Wherever a method is named below, the value is a machine-learned estimate of what it would give, not a calculation or measurement. Some random noise has been added.

Based on ML-estimated HSE06, the binding energy (drop in energy from two distant neutral defects to one neutral pair) for the vanadium-on-Cd substitution next to a single Cd vacancy in CdTe (F-43m) is estimated at 1.8 eV.
The ML-estimated HSE06 prediction for the pair stabilization energy (energy saved by combining two neutral defects into a neutral complex) of a single Ta interstitial as a nearest neighbour of the Pd_i defect in WS2 (P63/mmc) is 0.3 eV.
The binding energy for the nearest-neighbour pair of Si at a site normally held by S and the S monovacancy in monolayer WS2 (remark: all defects neutral), according to ML-estimated HSE06, is 0.70 eV.
As for the Re_In substitutional defect with an interstitial Ag atom as its nearest neighbour in zinc-blende InP, the neutral-pair binding energy with ML-estimated HSE06 comes out at about 0.59 eV.
For the complex binding energy (sum of the two neutral formation energies minus that of the neutral pair) of a single Be atom replacing Ga with N at an interstitial site as its nearest neighbour in GaSb, ML-estimated HSE06 yields 1.3 eV.
Evaluating the neutral binding energy (referenced to the two isolated neutral defects, positive if pairing is favoured) for the S interstitial and the Cr interstitial on neighbouring sites in polar orthorhombic HfO2 with ML-estimated HSE06 gives 3.75 eV.
In the ML-estimated HSE06 description of the N_O substitutional defect and the N_i defect in adjacent positions in the ZrSiO4 lattice, the pair stabilization energy (energy saved by combining two neutral defects into a neutral complex) is 2.57 eV.
Question: For the Bi-on-O substitution and Si at a site normally held by O in adjacent positions in the θ-Al2O3 lattice, what is the defect-pair binding energy (all species neutral, positive for attraction) in ML-estimated HSE06? Answer: about 0.5 eV.
ML-estimated HSE06 predicts the pairwise binding energy for Ag occupying one B site paired with one Cd atom in place of a host B atom at nearest-neighbour distance in BN (P63/mmc) (remark: all defects neutral) to be 1.6 eV.
The binding energy (drop in energy from two distant neutral defects to one neutral pair) obtained with ML-estimated HSE06 for substitutional P on the Mo site and Sn on the Te sublattice in adjacent positions in the monolayer MoTe2 lattice is 1.5 eV.
Entry for a single Sb atom replacing Al with a single Sb atom replacing As as its nearest neighbour in zinc-blende AlAs: ML-estimated HSE06 neutral-state binding energy = 0.9 eV.
